- ZnGeO3 (R3), (01-12) slab, from the bulk band edges: ML-HSE06 ionisation energy 8.2 eV
- magnesium gallium fluoride (MgGaF5) (C2221), (110) slab, from the bulk band edges: ML-r2SCAN+U ionisation energy 10.7 eV
- K2Mn6O13 (C2/m), (100) surface, from the bulk band edges: ML-r2SCAN ionisation energy 3.9 eV
- Sr3Sc(BO3)3 (R-3), (11-20) slab, from the bulk band edges: ML-r2SCAN ionisation energy 4.3 eV
- magnesium rhenium nitride (MgReN3) (P21), (001) slab, from the bulk band edges: ML-r2SCAN ionisation energy 6.4 eV
- Li4ClF3 (R-3), (01-12) slab, from the bulk band edges: ML-HSE06 ionisation energy 8.3 eV
- SiO2 (P41212), (101) slab, from the bulk band edges: ML-HSE06 ionisation energy 9.9 eV
- GaRuSe (P21/c), (12-1) surface, from the bulk band edges: ML-HSE06 ionisation energy 5.1 eV
- Al2GeS4 (Pnma), (001) surface, from the bulk band edges: ML-r2SCAN ionisation energy 6.0 eV
- NaEu(C2O4)(SO3)·3H2O (P-1), (001) slab, from the bulk band edges: ML-r2SCAN+rVV10 ionisation energy 6.2 eV
- tin telluride (SnTe) (Pnma), (011) slab, from the bulk band edges: ML-r2SCAN+rVV10 ionisation energy 4.5 eV
- Y2(SO4)3 (R-3c), (10-10) slab, from the bulk band edges: ML-r2SCAN ionisation energy 8.7 eV
- lead selenide (PbSe) (Cmcm), (131) slab, from the bulk band edges: ML-HSE06 ionisation energy 5.0 eV
- C6H5Cl2NO (P21/c), (001) slab, from the bulk band edges: ML-HSE06 ionisation energy 6.4 eV
- Tb2NCl3 (R3m), (11-20) slab, from the bulk band edges: ML-HSE06 (remark: 4f levels left out) ionisation energy 6.6 eV
- magnesium ruthenium oxide (MgRuO3) (Pnma), (100) slab, from the bulk band edges: ML-HSE06 ionisation energy 6.0 eV
- nickel tin fluoride (NiSnF6) (R-3), (10-14) slab, from the bulk band edges: ML-r2SCAN ionisation energy 9.7 eV
- BaMg3Te3S (P2221), (120) slab, from the bulk band edges: ML-HSE06 ionisation energy 5.6 eV
- YMo3S6 (P63/mcm), (10-10) surface, from the bulk band edges: ML-HSE06 ionisation energy 5.2 eV
- Cd2OSe (I-42d), (102) slab, from the bulk band edges: ML-HSE06 ionisation energy 6.2 eV
- barium palladium sulfide (BaPdS) (P213), (210) slab, from the bulk band edges: ML-r2SCAN+rVV10 ionisation energy 3.4 eV
- TiGeNOF9 (P213), (210) slab, from the bulk band edges: ML-r2SCAN ionisation energy 10.1 eV
- KGdSe2 (R-3m), (10-11) surface, from the bulk band edges: ML-r2SCAN+rVV10 ionisation energy 4.7 eV
- Zn2InPSe2 (Imm2), (010) slab, from the bulk band edges: ML-r2SCAN+rVV10 ionisation energy 5.6 eV